Surrogate-model predictions

* Hf0.5Zr0.5O2 in hafnia's polar orthorhombic form, with Hf and Zr in alternate (001) planes, Fe_Zr-Ta_Zr pair: ML-estimated HSE06 binding energy (positive if they attract) (Fe_Zr(-2) + Ta_Zr(+1) → Fe_Zr–Ta_Zr(-1)) 0.45 eV
* wurtzite GaN, Al on Ga's site next to Ni on Ga's site: surrogate HSE06 binding energy of the 0 complex -0.02 eV